Predictions of a model fitted to DFT for materials that may not exist (not first-principles results):

formula  symmetry  functional  incompressibility [GPa]
orthorhombic B2Co2Y  Fddd, no. 70  ML-r2SCAN+rVV10  194
monoclinic Cu2O3Zn2  P2, no. 3  ML-r2SCAN+U  105
trigonal Co3Cr8Ga  P3m1, no. 156  ML-r2SCAN  174
Ti4Fe3RuRh3Sn4  P-43m  ML-r2SCAN  161
trigonal Ga8Lu3NdPt12  P-31c, no. 163  ML-r2SCAN  156
orthorhombic AgAuBa5NiO  Cmc2_1, no. 36  ML-r2SCAN  24.4
triclinic Ba4O28P8Pt3Ti  P1, no. 1  ML-r2SCAN+U  50.0
monoclinic Ga3La4Zn2  C2/m, no. 12  ML-r2SCAN  50.8